Properties predicted by machine learning for known or invented materials (not calculations):

| formula | space group | system | functional | remark | result |
|---|---|---|---|---|---|
| two-layer InSI | - | - | ML-r2SCAN+rVV10 | this method failed a lab check | work of adhesion 0.208 J/m2 |
| a-Te22Al9.1Si3.8O65.2 | - | - | ML-r2SCAN+rVV10 | a learned potential made the glass | formation energy relative to the pure elements -1.77 eV/atom |
| a-Te24.7Ge8.7O66.7 | - | - | ML-r2SCAN+rVV10 | a learned potential made the glass | formation energy relative to the pure elements -1.25 eV/atom |
| CuMg2Ta2O8 | P212121 | - | ML-r2SCAN | - | average electron effective mass 11.8 m₀ |
| Ba2Ti3O8 | Cmm2 | - | ML-HSE06 | - | high-frequency dielectric constant 4.37 |
| HfPt3 on InAs(001) | - | - | ML-r2SCAN | - | γ_int 1.17 J/m2 |
| BaSrOTe | Pnma | - | ML-r2SCAN+rVV10 | - | enthalpy of formation -2.51 eV/atom |
| Th3Fe10Si9 | Cm | (001) surface | ML-r2SCAN | - | work function Φ 3.68 eV |